Surrogate-model predictions

Fm-3m Al(110) on P6/mmm TaB2(10-11) | ML-estimated r2SCAN+rVV10 | work of separation (WoS) 2.14 J m-2
I4/mmm ZrAl3(101) on Fm-3m Pb(110) | ML-estimated r2SCAN+rVV10 | work of separation (WoS) 1.59 J m-2
CuPd(110) on a LiF(110) (rock salt type) substrate | ML-estimated r2SCAN+rVV10 (remark: this method failed a lab check: a work of adhesion's change between two substrates) | interfacial cleavage energy 0.67 J m-2
CrCl3(0001) covered by Ba5Ta4O15(0001) | ML-estimated r2SCAN+rVV10 | work of separation (WoS) 0.33 J m-2
ZnSnP2(101) covered by PtSn(10-10) | ML-estimated r2SCAN+rVV10 (remark: this method failed a lab check: work of separation) | work of separation (WoS) 1.41 J m-2
BeSe(100) covered by NaInSe2(10-14) | ML-estimated r2SCAN+rVV10 | work of separation (WoS) 0.62 J m-2
P63/mmc La(0001) on Pm-3m ErMg(100) | ML-estimated r2SCAN+rVV10 | work of separation (WoS) 1.94 J m-2
TaAs2(20-1) covered by TiSb2(101) | ML-estimated r2SCAN+rVV10 | work of separation (WoS) 1.81 J m-2
BiSe2(10-1) covered by LaSe(100) | ML-estimated r2SCAN+rVV10 (remark: this method failed a lab check: work of separation) | work of separation (WoS) 1.75 J m-2
Re(0001) on a Nb2O5(100) (B-type pentoxide type) substrate | ML-estimated r2SCAN+rVV10 (remark: this method failed a lab check: a work of adhesion's change between two substrates) | interfacial cleavage energy 1.46 J m-2
K(110) on a BaO-terminated BaTiO3(001) (cubic perovskite type) substrate | ML-estimated r2SCAN+rVV10 (remark: this method failed a lab check: a work of adhesion's change between two substrates) | interfacial cleavage energy 0.22 J m-2
Fd-3m LuIr2(110) on Cmc21 Zn2PN3(100) | ML-estimated r2SCAN+rVV10 (remark: this method failed a lab check: work of separation) | work of separation (WoS) 2.35 J m-2
Rb2PbCl6(110) covered by Al(111) | ML-estimated r2SCAN+rVV10 (remark: this method failed a lab check: work of separation) | work of separation (WoS) 1.21 J m-2
BaAl2Te4(100) covered by Bi2O2Te(112) | ML-estimated r2SCAN+rVV10 | work of separation (WoS) 0.27 J m-2
SnTe(100) covered by Ni3P(110) | ML-estimated r2SCAN+rVV10 (remark: this method failed a lab check: work of separation) | work of separation (WoS) 1.41 J m-2
Fm-3m YH2(111) on Fd-3m Bi2Ir2O7(111) | ML-estimated r2SCAN+rVV10 | work of separation (WoS) 3.71 J m-2